formula & symmetry & case & theory & remark & result \\
\hline
tetragonal CuGeSbSe$_{4}$ & I$\bar{4}$ & missing Sb atom (VSb) & ML-HSE06 & further charges may be stable & acceptor ionization energy (0/-) 0.27 eV \\
orthorhombic K$_{2}$S$_{3}$Zr & Cmcm & S diffusion via vacancies, ion charge: -2, path: the easiest & ML-r2SCAN+rVV10 on a learned potential's paths & - & migration energy ΔE$_{m}$ 0.71 eV \\